Formula, Symmetry, Theory, net magnetic moment μ [Bohr magnetons per atom]
BaNi6B4, P-3m1, ML-r2SCAN+rVV10, 0.000